formula  symmetry  case  theory  remark  result
a-Ge67Ga14Te11Si8  -  -  an ML model of a learned potential  -  mass per unit volume 4.86 g/cm^3
CaMg2P2  P6_3/mmc, No. 194  -  ML-DFT-r2SCAN  -  static dielectric constant ε0 13.7
Ca2Y2O5  C2/m  Ni on Y's site  ML-r²SCAN with HSE06 band edges  further charges may be stable  (0/+) donor level above the valence band 1.01 eV
Hf2NbRh  P4/mmm, No. 123  -  ML-DFT-r2SCAN  -  shear modulus G 50 GPa
BiRhO3  Fd-3m, No. 227  -  ML-r²SCAN+U  -  predicted energy gap 0.89 eV
SrO(100) on NaI(110)  -  -  ML-r²SCAN+rVV10  this method failed a lab check  interface separation energy 0.36 J/m²
IrSn/AlGaSb2(110) stack  -  -  ML-DFT-r2SCAN  -  interfacial energy 0.38 J/m²
CsHgHF6  Cm, No. 8  -  ML-DFT-r2SCAN  without LO-TO splitting  highest phonon wavenumber at q = 0 (without LO–TO splitting) 2352 1/cm
a-SiO2–Mo3Hf interface  -  -  ML-DFT-r2SCAN  a learned potential made the glass  unrelaxed interfacial separation energy per unit area 2.30 J/m²
Ce2Al3Ge4  Cmce, No. 64  -  ML-DFT-r2SCAN  -  plasma frequency 2.44 eV
Rh dissolved in Ni at 850 K  -  -  ML-DFT-r2SCAN  -  free energy of solute segregation to grain boundaries -0.24 eV
Ti3SiO6  C2  -  ML-r²SCAN+U  -  shear modulus G 82 GPa